Properties predicted by machine learning for real and hypothetical materials (not calculations):

When Ca6AlSe2 (calcium aluminum selenide) (space group P-62m, hexagonal) is calculated with ML-r2SCAN+rVV10, the G-modulus is 20.9 GPa.
When CdBeSe2 (cadmium beryllium selenide) (space group Cm, monoclinic) is calculated with ML-HSE06, the ε_∞ is 5.92.
When monolayer SnSe on Cu(111) is calculated with ML-r2SCAN+rVV10 with HSE06 band edges (remark: this method failed a lab check), the n-type Schottky barrier is 0.71 eV.
We ran ML-r2SCAN on Sc4C2NbHF (space group R3m, rhombohedral) and found that its E_form is -1.11 eV atom⁻¹.
When Ga-site Cr in InGaAlSb3 (indium gallium aluminum antimonide) (space group Imm2, orthorhombic) is calculated with ML-r2SCAN+rVV10 with HSE06 band edges (remark: further charges may be stable), the acceptor ionization energy (0/-) is 0.38 eV.
We ran ML-r2SCAN+U on the (11-20) surface plane of tungstic oxide (WO3) (space group P6_3, hexagonal) and found that its valence band maximum below the vacuum level is 8.54 eV.
When interstitial H in KCuAl2O4 (space group P-6m2) is calculated with ML-r2SCAN with HSE06 band edges (remark: further charges may be stable), the acceptor ionization energy (0/-) is 2.44 eV.
We ran ML-HSEsol on K2TaNb3O11 (potassium tantalum niobium oxide) (space group P1, triclinic) and found that its predicted band gap E_g is 3.89 eV.
When Ba2S2Se2Zr (011) (space group P2_1/m, monoclinic) is calculated with ML-r2SCAN+rVV10, the surface energy is 0.46 J m-2.
We ran ML-r2SCAN and r2SCAN+rVV10 on C17H15BrO3 (space group P-1, triclinic) and found that its ε(0) is 3.91.
When ordered Rb0.5K1.5O (space group P-4m2, tetragonal) is calculated with ML-r2SCAN (remark: without LO-TO splitting), the ω_max(Γ) is 297 1/cm.
When a single Co ↔ Pt site swap in CoPt7Ge8 (cobalt platinum germanide) (space group P-1, triclinic) (charge: 0) is calculated with ML-r2SCAN, the close anti-site pair energy is 0.04 eV.
We ran an ML model of a dielectric-dependent hybrid + SOC on the interface of lanthanum scandate with lanthanum aluminate grown on SrTiO3(001) (remark: this method failed a lab check) and found that its barrier height for electrons going from the first layer to the second layer is -0.84 eV.
We ran ML-RPBE on the (010) surface plane of V2Mo2C3 (vanadium molybdenum carbide) (space group C2/m, monoclinic) and found that its E_ads of CO (RPBE) is -1.62 eV.
When crystalline Ni3Ir deposited on hafnium oxide, with 4.5 interfacial O atoms per nm² is calculated with ML-r2SCAN (remark: a learned potential made the glass; this method failed a lab check), the EWF is 5.46 eV.
We ran ML-r2SCAN+rVV10 on Zn0.67Si0.33O1.33 glass (remark: a learned potential made the glass) and found that its formation energy is -2.16 eV atom⁻¹.
We ran ML-r2SCAN+rVV10 on Bi0.37La0.34W0.22Te0.07O1.865 glass (remark: a learned potential made the glass) and found that its formation energy is -2.39 eV atom⁻¹.
When the (01-15) surface plane of Nb-Cr-Ru compound Nb5CrRu2 (space group R-3m, rhombohedral) is calculated with ML-r2SCAN, the surface energy is 2.73 J m-2.
When AgF2NbO2 (space group P2_1/c, monoclinic) is calculated with ML-r2SCAN, the ε(0) is 18.7.
When the (110) surface of BeAg2SnS4 (space group I222) is calculated with ML-r2SCAN, the valence band maximum below the vacuum level is 5.90 eV.
We ran ML-HSE06 on Se-site N in Th2Se5 (thorium selenide) (space group Pbcn, orthorhombic) (remark: further charges may be stable) and found that its acceptor ionization energy (0/-) is 0.00 eV.
When RbPuSeS (space group R3m) is calculated with ML-r2SCAN+rVV10 (remark: without LO-TO splitting), the ω_max(Γ) is 228 1/cm.
We ran ML-r2SCAN on K3CrMn2P3 (potassium chromium manganese phosphide) (space group Cmme, orthorhombic) and found that its E_form is -0.59 eV atom⁻¹.
We ran ML-r2SCAN+rVV10 on indium monoselenide (0001) [P-6m2] deposited on hafnium oxide (001) [Pbca] (remark: this method failed a lab check) and found that its interface separation energy is 0.32 J m-2.